These calculated values have been blurred a little, so none is exact

Formula  Case  Functional  Remark  Hopping barrier for long-range diffusion (along [0 0 1]) [eV]
HfO2  -5 state of Y(Hf) diffusing via V(Hf), monoclinic  approximate r2SCAN  The guest and the vacancy have formal charges of one sign, so they may repel, and be kept together only by the definition  3.06